According to ML-r²SCAN+rVV10, two-layer V2AgSe4 (remark: this method failed a lab check) has a work of separation of 0.42 J/m².
According to ML-r²SCAN+rVV10, bilayer TcTe2 (remark: this method failed a lab check) has a work of separation of 0.33 J/m².
According to ML-r²SCAN+rVV10, two-layer PbCl2 (remark: this method failed a lab check) has a work of separation of 0.25 J/m².
According to ML-r²SCAN+rVV10, two-layer TaPd2Se3 (remark: this method failed a lab check) has a work of separation of 0.37 J/m².
According to ML-r²SCAN+rVV10, two-layer FeGeTe3 (remark: this method failed a lab check) has a work of separation of 0.31 J/m².
According to ML-r²SCAN+rVV10, bilayer TiSe (remark: this method failed a lab check) has a work of separation of 0.44 J/m².
At the ML-r²SCAN+rVV10 level, two-layer CrSe3 (remark: this method failed a lab check) shows a work of separation of 0.37 J/m².
According to ML-r²SCAN+rVV10, two-layer ThSe3 (remark: this method failed a lab check) has a work of separation of 0.28 J/m².